Rough figures, taken from calculations and perturbed at random.

With the approximate HSE06 functional, the metastable (+/0) defect level above the top of the valence band for Sn replacing Al (Sn_Al) in w-AlN works out to 4.99 eV.
Evaluating the metastable (+/0) defect level above the top of the valence band for H in an interstitial position (H_i) in quartz-type GeO2 with approximate r²SCAN gives about 4.28 eV.
Entry for antisite O on the N sublattice (O_N) in sinoite (Si2N2O): approximate HSE06 metastable (+/0) defect level above the top of the valence band = 4.21 eV.
Property: metastable (-/2-) defect level above the top of the valence band; system: Si replacing Hf neighboring C replacing O (Si_Hf–C_O) in HfO2 (Pca2_1); approximate HSE06 value: about 3.7 eV.
Modelling the N vacancy neighboring S replacing N (V_N–S_N) in BN (F-43m) (remark: S_N–v_N(-2) can rearrange into a lower defect; S_N–v_N(-2) has rearranged away from the named sites; S_N–v_N can rearrange into a lower defect) with approximate r²SCAN, one finds that the metastable (-/2-) defect level above the top of the valence band is about 3.22 eV.
Using approximate HSE06, we find that the metastable (0/-) defect level above the top of the valence band for Hf replacing La neighboring Al replacing La (Hf_La–Al_La) in A-La2O3 is 4.4 eV.
As for C on O's site next to Ta on Hf's site in HfZrO4 (Pc, an ordered alloy), the metastable (+/0) defect level above the top of the valence band with approximate HSE06 comes out at about 3.09 eV.
What does approximate r²SCAN give for the metastable (-/2-) defect level above the top of the valence band of Ga replacing Hf neighboring Ga replacing Hf (Ga_Hf–Ga_Hf) in HfZrO4 (Pc, an ordered alloy)? 0.28 eV.
The approximate HSE06 data give the metastable (+/0) defect level above the top of the valence band for C replacing O neighboring Al replacing Ga (C_O–Al_Ga) in beta-Ga2O3 as 2.9 eV.
With approximate r²SCAN, the metastable (+/0) defect level above the top of the valence band for the Ti vacancy neighboring Nb replacing Ti (V_Ti–Nb_Ti) in antiferrodistortive SrTiO3 (remark: sensitive to the host's soft mode; the perfect host can distort, which the reference lacks; the host may rearrange around Nb_Ti–v_Ti(+1); the host may rearrange around Nb_Ti–v_Ti(0); Nb_Ti–v_Ti can rearrange into a lower defect) is 0.3 eV.
The predicted metastable (0/-) defect level above the top of the valence band for interstitial H in zinc-blende GaSb (F-43m) (remark: the host may rearrange around H_i(-1)), using approximate r²SCAN, is about 0.50 eV.
The approximate HSE06 result for the metastable (0/-) defect level above the top of the valence band of interstitial O neighboring Si replacing In (O_i–Si_In) in bixbyite In2O3 is about 1.80 eV.
Turning to C on O's site next to Mg on Hf's site in HfO2 (Pca21), the approximate PBE0 metastable (0/-) defect level above the top of the valence band amounts to 4.1 eV.
In approximate r²SCAN, the metastable (+/0) defect level above the top of the valence band associated with interstitial O neighboring Si replacing Al (O_i–Si_Al) in α-Al2O3 (R-3c) is about 3.1 eV.
If you need the metastable (2+/+) defect level above the top of the valence band for an oxygen divacancy (V_O–V_O) in alpha-quartz GeO2 (remark: v_O–v_O(+2) may not be converged), approximate r²SCAN gives 2.76 eV.
The table lists the approximate r²SCAN metastable (-/2-) defect level above the top of the valence band for Be on Ga's site next to O on As's site in zinc-blende GaAs (F-43m) (remark: the host may rearrange around Be_Ga–O_As(-2)) as 0.97 eV.
